ML-r2SCAN+U predicts that KCoO2 [C2/m] (at 300 K) has an isotopically pure lattice thermal conductivity of 15.2 W/(m K).

ML-DFT (r2SCAN) predicts that Li2Ti4O9 [P-3c1] (absolute temperature 300 K) has an isotopically pure lattice thermal conductivity of 4.2 W/(m K).

ML-DFT (r2SCAN) predicts that Bi2Ge4Se7 [Cm] (absolute temperature 300 K) has an isotopically pure lattice thermal conductivity of 1.06 W/(m K).

ML-DFT (r2SCAN) gives PrBi2O4Br [P1] (at 300 K) an isotopically pure lattice thermal conductivity of 3.10 W/(m K).

ML-r2SCAN+rVV10 predicts that AgAlSiSe4 [I-4] has a mean lattice thermal conductivity with one isotope of each element at 300 K by the Boltzmann equation in r2SCAN of 2.13 W/(m K).

ML-r2SCAN+rVV10 gives Cs2KRbTl4Te4 [Imma] a mean lattice thermal conductivity with one isotope of each element at 300 K by the Boltzmann equation in r2SCAN of 0.318 W/(m K).

ML-DFT (r2SCAN) gives FrKBeSiS4 [P1] (absolute temperature 300 K) an isotopically pure lattice thermal conductivity of 0.91 W/(m K).

ML-DFT (r2SCAN) predicts that La2Mg9ScN9 [Aem2] has a mean lattice thermal conductivity with one isotope of each element at 300 K by the Boltzmann equation in r2SCAN of 4.0 W/(m K).

ML-DFT (r2SCAN) predicts that YSc3Se6 [P2_1/m] (absolute temperature 300 K) has an isotopically pure lattice thermal conductivity of 2.24 W/(m K).

ML-DFT (r2SCAN) gives CuSc2InS4 [Cmcm] a mean lattice thermal conductivity with one isotope of each element at 300 K by the Boltzmann equation in r2SCAN of 1.50 W/(m K).

ML-DFT (r2SCAN) gives Ra2Ga6SnO9 [Cm] (temperature: 300) a mean lattice thermal conductivity with one isotope of each element at 300 K by the Boltzmann equation in r2SCAN of 2.15 W/(m K).

ML-DFT (r2SCAN) predicts that RbY3F10 [Fm-3m] (at 300 K) has an isotopically pure lattice thermal conductivity of 2.99 W/(m K).

ML-DFT (r2SCAN) gives CuAu2F8 [P2_1/c] (absolute temperature 300 K) an isotopically pure lattice thermal conductivity of 1.50 W/(m K).

ML-r2SCAN+rVV10 gives RaSr4Se5 [C2/m] (at 300 K) an isotopically pure lattice thermal conductivity of 5.0 W/(m K).

ML-r2SCAN+rVV10 gives CaAs4S7O2 [P2_1/c] (temperature: 300) a mean lattice thermal conductivity with one isotope of each element at 300 K by the Boltzmann equation in r2SCAN of 0.87 W/(m K).

ML-r2SCAN+rVV10 predicts that Li5Si3Ge2B5O20 [R3] (at 300 K) has an isotopically pure lattice thermal conductivity of 6.9 W/(m K).

ML-DFT (r2SCAN) predicts that Li2Ni23O24 [P2/m] (absolute temperature 300 K) has an isotopically pure lattice thermal conductivity of 16.8 W/(m K).

ML-DFT (r2SCAN) predicts that Cs3KHf2O6 [P6_3/mcm] has a mean lattice thermal conductivity with one isotope of each element at 300 K by the Boltzmann equation in r2SCAN of 3.3 W/(m K).

ML-DFT (r2SCAN) predicts that Al24GeSi5O48 [P2/m] (absolute temperature 300 K) has an isotopically pure lattice thermal conductivity of 21.8 W/(m K).

ML-DFT (r2SCAN) gives strontium gallate [C2] (absolute temperature 300 K) an isotopically pure lattice thermal conductivity of 1.78 W/(m K).

ML-r2SCAN+U gives Ca4Th3Mn2P6O27 [P-3m1] (at 300 K) an isotopically pure lattice thermal conductivity of 1.48 W/(m K).

ML-DFT (r2SCAN) predicts that Ge3ZrO8 [P3_2] has a mean lattice thermal conductivity with one isotope of each element at 300 K by the Boltzmann equation in r2SCAN of 2.92 W/(m K).

ML-DFT (r2SCAN) gives Ca3Th2Ag4F19 [P-1] (absolute temperature 300 K) an isotopically pure lattice thermal conductivity of 1.13 W/(m K).

ML-DFT (r2SCAN) predicts that CaPbTe2 [R-3m] (at 300 K) has an isotopically pure lattice thermal conductivity of 1.56 W/(m K).

ML-DFT (r2SCAN) predicts that Sr8CaSc6O18 [Pmmm] has a mean lattice thermal conductivity with one isotope of each element at 300 K by the Boltzmann equation in r2SCAN of 4.1 W/(m K).

ML-DFT (r2SCAN) predicts that H9C2N11O3 [P-1] (absolute temperature 300 K) has an isotopically pure lattice thermal conductivity of 2.09 W/(m K).

ML-DFT (r2SCAN) predicts that InRhO4 [P21/c] (at 300 K) has an isotopically pure lattice thermal conductivity of 12.5 W/(m K).

ML-r2SCAN+rVV10 predicts that WSe3O12 [P-1] has a mean lattice thermal conductivity with one isotope of each element at 300 K by the Boltzmann equation in r2SCAN of 3.4 W/(m K).

ML-DFT (r2SCAN) predicts that BaC3O4 [C2/c] (absolute temperature 300 K) has an isotopically pure lattice thermal conductivity of 1.90 W/(m K).

ML-r2SCAN+rVV10 predicts that SrP2 [P2_1/c] has a mean lattice thermal conductivity with one isotope of each element at 300 K by the Boltzmann equation in r2SCAN of 1.40 W/(m K).

ML-DFT (r2SCAN) gives Zn3BeSe4 [I-42m] (temperature: 300) a mean lattice thermal conductivity with one isotope of each element at 300 K by the Boltzmann equation in r2SCAN of 16.1 W/(m K).

ML-DFT (r2SCAN) predicts that AgSb5S8 [F-43m] (absolute temperature 300 K) has an isotopically pure lattice thermal conductivity of 0.64 W/(m K).